Estimated by a model fitted to DFT

We ran surrogate r2SCAN+rVV10 on the body-centered cubic W (100)/Nb2GaC (10-10) interface and found that its work of separation (WoS) is 3.13 J m-2.

We ran surrogate r2SCAN+rVV10 on the Pb (111)/Nb5Se4 (110) interface and found that its work of separation (WoS) is 0.83 J m-2.

We ran surrogate r2SCAN+rVV10 on the LaCuOS (001)/MgAl2O4 (100) interface and found that its work of separation (WoS) is 1.38 J m-2.

We ran surrogate r2SCAN+rVV10 on the Ba3SnO (100)/Ta3AlC2 (0001) interface and found that its work of separation (WoS) is 2.06 J m-2.

When P4/mmm MnPt(001) on Fdd2 Sr3P4(110) is calculated with surrogate r2SCAN+rVV10 (remark: this method failed a lab check: work of separation), the work of separation (WoS) is 2.17 J m-2.

We ran surrogate r2SCAN+rVV10 on Pm-3m ScPt3(111) on I-42d CuAlSe2(103) (remark: this method failed a lab check: work of separation) and found that its work of separation (WoS) is 1.94 J m-2.

When the Po (100)/P (010) interface is calculated with surrogate r2SCAN+rVV10 (remark: this method failed a lab check: work of separation), the work of separation (WoS) is 0.4 J m-2.

When K(110) on BN(110) (zinc blende structure) is calculated with surrogate r2SCAN+rVV10 (remark: this method failed its lab check), the interfacial cleavage energy is 0.91 J m-2.

We ran surrogate r2SCAN+rVV10 on Pnma BaCO3(101) on P21/m ZrS3(001) and found that its work of separation (WoS) is 0.28 J m-2.

When the Nb2B3 (010)/Mo3Si (111) interface is calculated with surrogate r2SCAN+rVV10, the work of separation (WoS) is 5.31 J m-2.

We ran surrogate r2SCAN+rVV10 on C2/m Lu2Si2O7(010) on Pnma GdAlO3(001) and found that its work of separation (WoS) is 1.58 J m-2.

We ran surrogate r2SCAN+rVV10 on the Co2MnSn (111)/CuAu3 (110) interface and found that its work of separation (WoS) is 3.24 J m-2.

When the ScAl3 (111)/SnO2 (101) interface is calculated with surrogate r2SCAN+rVV10 (remark: this method failed a lab check: work of separation), the work of separation (WoS) is 4.19 J m-2.

We ran surrogate r2SCAN+rVV10 on Ag(111) on TiSi(001) (FeB structure) (remark: this method has passed no lab check, and failed one on pairs that react) and found that its interfacial cleavage energy is 2.16 J m-2.

When the LuIr2 (100)/Cu2ZnSnS4 (001) interface is calculated with surrogate r2SCAN+rVV10 (remark: this method failed a lab check: work of separation), the work of separation (WoS) is 3.3 J m-2.

When the YAg (110)/Si2N2O (110) interface is calculated with surrogate r2SCAN+rVV10 (remark: this method failed a lab check: work of separation), the work of separation (WoS) is 2.45 J m-2.

We ran surrogate r2SCAN+rVV10 on the rhombohedral perovskite-structured LaAlO3 (10−14)/Cd (0001) interface (remark: this method failed a lab check: a work of adhesion's change between two substrates) and found that its interfacial cleavage energy is 0.6 J m-2.

When the IrO2 (101)/CaMg2As2 (10-11) interface is calculated with surrogate r2SCAN+rVV10 (remark: this method failed a lab check: work of separation), the work of separation (WoS) is 1.61 J m-2.

When the Y-terminated aluminium diboride-structured YB2 (11−21)/Y (0001) interface is calculated with surrogate r2SCAN+rVV10 (remark: this method has passed no lab check, and failed one on pairs that react), the interfacial cleavage energy is 1.9 J m-2.

We ran surrogate r2SCAN+rVV10 on I41/amd YVO4(100) on Pnma Sn2S3(001) and found that its work of separation (WoS) is 0.32 J m-2.

We ran surrogate r2SCAN+rVV10 on the CaAg (010)/Rh2P (111) interface and found that its work of separation (WoS) is 2.1 J m-2.

When the Mo2N (001)/SrMg2As2 (10-11) interface is calculated with surrogate r2SCAN+rVV10 (remark: this method failed a lab check: work of separation), the work of separation (WoS) is 1.34 J m-2.

We ran surrogate r2SCAN+rVV10 on the cubic ZnS (110)/Ag2O3 (110) interface and found that its work of separation (WoS) is 1.57 J m-2.

When the SrTiO3 (100)/Rb2S (110) interface is calculated with surrogate r2SCAN+rVV10, the work of separation (WoS) is 0.92 J m-2.